README: all listed values are machine-learned estimates of what the stated method would give and should not be cited as calculations or measurements. Some random noise has been added.

Next is a single Au interstitial at the interface that SiGe(110) forms with Mn5Ge3 (remark: an idealized interface), where ML-predicted r2SCAN puts the interface segregation energy at -3.0 eV.
Evaluating the energy of segregation (dopant at the optimal interface site minus dopant in the semiconductor) for the Fe interstitial at the plane of contact between V and SiGe(001) (remark: an idealized interface) with ML-predicted r2SCAN gives -2.3 eV.
The value we adopt for the ML-predicted r2SCAN solute segregation energy (energy with the dopant at its preferred interface site less that with it in the semiconductor) of a single Sb atom replacing Si at the buried interface of amorphous Si0.7Ge0.3O2-covered Si(001) (remark: an idealized interface; a learned potential made the glass) is -1.06 eV.
Result for an interstitial Co atom at the interface of Si(001) with an overlayer of Hf (remark: an idealized interface), ML-predicted r2SCAN level, best-site segregation energy (interface minus semiconductor interior): -2.38 eV.
What does ML-predicted r2SCAN give for the segregation energy per atom (most stable interface position minus a position inside the semiconductor) of Mg on a host lattice site at the interface between amorphous Hf0.5Zr0.5O1.45N0.36 and Si(001) (remark: an idealized interface; a learned potential made the glass)? -1.79 eV.
Entry for an extra Ta atom between lattice sites at the boundary between Si(111) and a film of ScSi (remark: an idealized interface): ML-predicted r2SCAN interface segregation energy (lowest-energy interface site minus semiconductor bulk site) = -2.2 eV.
Checked the ML-predicted r2SCAN best-site segregation energy (interface minus semiconductor interior) for interstitial Cr at the LaGe/Si(001) interface (remark: an idealized interface) and got -1.6 eV.
Here the bulk-to-interface transfer energy (dopant energy at the best interface site minus that in the semiconductor) for an interface between ScGa3 (relaxed from COD 1523115) and Si(110) containing Te substituting for Si (remark: an idealized interface) is given by ML-predicted r2SCAN as -3.2 eV.
The segregation energy (best interface site versus semiconductor bulk, negative values favour pile-up) for one Se atom in place of a host Ge atom where Pt2Ga3 meets Ge(001) (remark: an idealized interface), according to ML-predicted r2SCAN, is about -1.8 eV.
Applied to amorphous TiZrO4 on Ge(001) with Sb substituting for Ge at the interface (remark: an idealized interface; a learned potential made the glass), ML-predicted r2SCAN gives the dopant segregation energy as about -1.1 eV.
The ML-predicted r2SCAN number for the segregation energy (best interface site versus semiconductor bulk, negative values favour pile-up) of a single Nb interstitial at the plane of contact between PtGe (MnP type) and Si(111) (remark: an idealized interface) is -2.0 eV.
The segregation energy (energy change on moving the dopant from inside the semiconductor to its most stable interface site) for YIr on Si(001) with one Cu atom in an interstitial position at the interface (remark: an idealized interface), according to ML-predicted r2SCAN, is -1.9 eV.
